Rough figures, taken from calculations and perturbed at random.

For the aluminum-aluminum pair (AlZn–AlZn) in zinc-blende ZnS (#216), the metastable (+1/+2) level's depth below the conduction band minimum at the approximate hybrid DFT (HSE06) level of theory is about 0.12 eV.
Density functional theory with approximate hybrid DFT (HSE06) puts the metastable (−3/−2) level's depth below the conduction band minimum for the hafnium vacancy (VHf) in HfO2 (#29) (remark: v_Hf can rearrange into a lower defect) at about 3.7 eV.
The approximate hybrid DFT (HSE06) data give the metastable donor ionization energy (0/+1) for the fluorine-fluorine pair (FO–FO) in B1 MgO as about -0.07 eV.
The approximate hybrid DFT (HSE06) result for the metastable (+1/+2) level's depth below the conduction band minimum of As on Ge's site next to Sb on Ge's site in diamond-cubic Ge (Fd-3m) is 0.46 eV.
Method: approximate hybrid DFT (HSE06); property: metastable (+3/+4) level's depth below the conduction band minimum; structure: C on N's site next to Ga on Al's site in wurtzite AlN (P63mc); value: about 5.94 eV.
For the carbon-tantalum pair (CO–TaZr) in monoclinic ZrO2, the approximate hybrid DFT (HSE06) metastable (+1/+2) level's depth below the conduction band minimum is 1.8 eV.
For the metastable (+2/+3) level's depth below the conduction band minimum of Ga on Sn's site next to N on O's site in rutile SnO2 (P42/mnm) (remark: Ga_Sn–N_O(+3) has rearranged away from the named sites), approximate hybrid DFT (HSE06) yields 1.5 eV.
